Machine-learned estimates follow: all values approximate what the named method would give, and none is a calculation or measurement. Some random noise has been added.

[estimated HSE] The association energy (neutral defects, energy released on pairing) for a ruthenium–ruthenium defect pair (Ru_Si–Ru_Si) in zinc-blende GeSi (F4̄3m, ordered alloy) is about 0.42 eV.
What does estimated HSE give for the interstitial detachment energy (cost of moving the added interstitial far from the cluster, all species neutral) of the defect in diamond-cubic Ge (#227) made by adding interstitial silver to a vacant site bordered by two Sb in substitutional positions? 3.1 eV.
Using estimated HSE, we find that the association energy for neutral defects (energy cost of separating the pair) for a nearest-neighbor Na_i–Na_Ge pair in zinc-blende SiGe (ordered alloy structure) is 1.9 eV.
Estimated HSE | Si (silicon) containing one platinum atom in an interstitial position attached to a complex of one vacancy and one As on adjoining lattice sites | trap binding energy (last interstitial only, all species neutral, positive if trapped) | 4.9 eV
Evaluating the binding energy of the complex (neutral defects, positive if bound) for H on Ge's site next to Se on Ge's site in diamond-cubic Ge (Fd-3m) with estimated HSE gives 2.2 eV.
For the defect in diamond cubic Si (Fd-3m) made by adding an interstitial niobium atom to a vacancy whose nearest neighbours include two Ga, we find the estimated HSE trap binding energy (last interstitial only, all species neutral, positive if trapped) to be about 2.1 eV.
Estimated HSE | a complex of a substitutional iron atom and a substitutional antimony atom in Si | binding energy (positive if they attract) (between neutral defects) | about 1.49 eV
The estimated HSE pair binding energy (positive = bound) for neutral pair from neutral constituents for the Hf–N complex (Hfᵢ–N_Si) in zinc-blende SiGe (alloy with ordered site occupancy) is 2.6 eV.
When the Au$_{Si}$-Li$_{Si}$ associate in diamond cubic Si is treated with estimated HSE, the binding energy (positive if they attract) (between neutral defects) is 1.5 eV.
What does estimated HSE give for the sequential binding energy (energy with which the preformed neutral cluster holds one further neutral interstitial) of the defect in Si-I made by adding an interstitial oxygen atom to a monovacancy with one In substituted in its first shell? 2.00 eV.
The entry for germanium at a substitutional site neighboring beryllium at a substitutional site in diamond cubic elemental silicon records the estimated HSE binding energy (positive if they attract) (between neutral defects) as 0.7 eV.
When molybdenum on a lattice site neighboring carbon on a lattice site in Ge is treated with estimated HSE, the binding energy (positive if they attract) (between neutral defects) is about 0.7 eV.
The value we adopt for the estimated HSE trap binding energy (last interstitial only, all species neutral, positive if trapped) of platinum at an interstitial site attached to a monovacancy with four Bi substituted in its first shell in diamond cubic Si (Fd-3m) is about 0.4 eV.
Question: For a N dopant on a Si site complexed with a Si-site vacancy (N_Si–V_Si) in zinc blende Si₀.₅Ge₀.₅ (ordered alloy structure), what is the pairing energy for neutral defects (positive = bound) in estimated HSE? Answer: 1.1 eV.
Here the binding energy of the added interstitial for the complex formed when a single zirconium interstitial joins the In2V complex in diamond-cubic Ge (Fd-3m) (remark: all defects neutral) is given by estimated HSE as 2.5 eV.
If you need the E_b (neutral pair from neutral constituents, positive = bound) for Bi on Si's site next to interstitial Na in diamond cubic Si (Fd-3m), estimated HSE gives 0.5 eV.
